Properties predicted by machine learning for materials that may not exist (not first-principles results).

## Y₄GeAsTe₂(001) surface [P2/m, no. 10]
ML-r2SCAN+rVV10 results
surface energy: 1.14 J/m^2

## Y2Hf3Te2 [I4/mmm], (100) surface
ML-r2SCAN meta-GGA results
surface energy: 1.03 J/m^2

## Ti₅InSb₂(310) surface [I4/mcm, no. 140]
ML-r2SCAN meta-GGA results
surface energy: 1.54 J/m^2

## Li₁₀La₃Zn₄GaAl₂As₁₀(110) surface [C222, no. 21]
ML-r2SCAN meta-GGA results
surface energy: 0.67 J/m^2

## Ca₂Cu₃Sn₈Al₆(111) surface [P-1, no. 2]
ML-r2SCAN meta-GGA results
surface energy: 0.62 J/m^2

## Ir2Sb2B [Cmcm], (112) surface
ML-r2SCAN meta-GGA results
surface energy: 0.68 J/m^2

## PbHgF₆(10-10) surface [R-3m, no. 166]
ML-r2SCAN+rVV10 results
surface energy: 0.33 J/m^2

## KNbS2 [P21/m], (10-1) surface
ML-r2SCAN meta-GGA results
surface energy: 0.32 J/m^2

## Ba2SeCl2 [P-3m1], (10-13) surface
ML-r2SCAN+rVV10 results
surface energy: 0.39 J/m^2

## Pt2Cu8AgAu13 [Cmm2], (113) surface
ML-r2SCAN meta-GGA results
surface energy: 1.16 J/m^2

## BeSiAs2 [I-42d], (116) surface
ML-r2SCAN+rVV10 results
surface energy: 1.24 J/m^2

## Mn₅P₄Se(103) surface [Immm, no. 71]
ML-r2SCAN meta-GGA results
surface energy: 0.66 J/m^2

## KRbGe₂O₅(121) surface [P4₂/m, no. 84]
ML-r2SCAN meta-GGA results
surface energy: 0.58 J/m^2

## La₂RhGa(100) surface [P2₁/m, no. 11]
ML-r2SCAN meta-GGA results
surface energy: 0.77 J/m^2

## Ge₂ON₂(10-1) surface [C2/c, no. 15]
ML-r2SCAN+rVV10 results
surface energy: 1.47 J/m^2

## ordered YIn₀.₅Al₁.₅(10-14) surface [P6₃/mmc, no. 194]
ML-r2SCAN meta-GGA results
surface energy: 1.26 J/m^2

## Cs₃NaHo₄S₈(11-23) surface [R-3m, no. 166]
ML-r2SCAN+rVV10 results
surface energy: 0.57 J/m^2

## HfLaTe [Pnma], (013) surface
ML-r2SCAN meta-GGA results
surface energy: 0.89 J/m^2

## Nb5V2Mo5 [C2/m], (010) surface
ML-GGA-PBEsol results
surface energy: 2.75 J/m^2

## Ag₂As₂O₇(001) surface [C2/m, no. 12]
ML-r2SCAN meta-GGA results
surface energy: 0.43 J/m^2

## PdGe32Co31 [P-43m], (310) surface
ML-r2SCAN meta-GGA results
surface energy: 1.39 J/m^2

## Tl₂Br(10-10) surface [P6₃/mmc, no. 194]
ML-r2SCAN meta-GGA results
surface energy: 0.15 J/m^2

## ordered Mg₃Sb₀.₅As₁.₅(111) surface [Ia-3, no. 206]
ML-r2SCAN+rVV10 results
surface energy: 0.65 J/m^2

## Ag₂CdGeTe₄(101) surface [I-4, no. 82]
ML-r2SCAN meta-GGA results
surface energy: 0.28 J/m^2